P63/mmc Ta2AlC(0001) on P21/c TlAsS2(001)
functional: ML-r2SCAN+rVV10 with HSE06 band edges
remark: this method failed a lab check
electron barrier: 1.33 eV

orthorhombic ScGe(001) deposited on trigonal La$_{2}$O$_{3}$(0001)
functional: ML-r2SCAN+rVV10 with HSE06 band edges
remark: this method failed a lab check
electron barrier: 1.55 eV

Fm-3m LuS(100) on P42/mnm ZnF2(100)
functional: ML-r2SCAN+rVV10 with HSE06 band edges
remark: this method failed a lab check
electron barrier: 0.35 eV

Fm-3m Ag(111) on Fm-3m LiI(100)
functional: ML-r2SCAN+rVV10 with HSE06 band edges
remark: this method failed a lab check
electron barrier: 2.55 eV

hexagonal Cd(0001) deposited on tetragonal ZnSb$_{2}$O$_{6}$(101)
functional: ML-r2SCAN+rVV10 with HSE06 band edges
remark: this method failed a lab check
electron barrier: -0.22 eV

TaN(10-10) (P-62m) deposited on triclinic CaGe$_{2}$O$_{5}$(10-1)
functional: ML-r2SCAN+rVV10 with HSE06 band edges
remark: this method failed a lab check
electron barrier: 0.85 eV

TiSi$_{2}$(001) (Fddd) deposited on tetragonal InGaSb$_{2}$(100) [zincblende (110)]
functional: ML-r2SCAN+rVV10 with HSE06 band edges
remark: this method failed a lab check
electron barrier: -0.05 eV

orthorhombic IrGe(011) deposited on tetragonal BAsO$_{4}$(100)
functional: ML-r2SCAN+rVV10 with HSE06 band edges
remark: this method failed a lab check
electron barrier: 0.82 eV

tetragonal Hf$_{2}$Si(001) deposited on trigonal CaMg$_{2}$Bi$_{2}$(0001)
functional: ML-r2SCAN+rVV10 with HSE06 band edges
remark: this method failed a lab check
electron barrier: 0.23 eV

TiSi$_{2}$(001) (Cmcm) deposited on cubic Cu$_{3}$VS$_{4}$(110)
functional: ML-r2SCAN+rVV10 with HSE06 band edges
remark: this method failed a lab check
electron barrier: 0.84 eV

Pm-3m ScPt(110) on P-31m PbSb2O6(11-20)
functional: ML-r2SCAN+rVV10 with HSE06 band edges
remark: this method failed a lab check
electron barrier: 0.58 eV

I4/mcm Fe2B(211) on Pna21 LiB3O5(100)
functional: ML-r2SCAN+rVV10 with HSE06 band edges
remark: this method failed a lab check
electron barrier: 3.47 eV